Estimates, from a fitted model

Columns: ML-estimated compression modulus [GPa]; ML-estimated thermal conductivity [W/(m K)]
Cr3Al is 140, 17
triclinic CrH<sub>9</sub>Cl<sub>3</sub>N<sub>3</sub> (P-1, triclinic) is 20, 1.9
Li<sub>2</sub>TeCl<sub>6</sub> is 20, 0.75
Na0.05K0.95Ni is 17, 17
Ca<sub>0.15</sub>Sr<sub>0.85</sub>Al<sub>2</sub>Ge<sub>2</sub> is 60, 3.8
tetragonal Al<sub>2</sub>SbAs (I-42d, tetragonal) is 67, 24
Si2Pt is 170, 30
LiNaSi<sub>2</sub>O<sub>6</sub>·H<sub>2</sub>O is 45, 1.6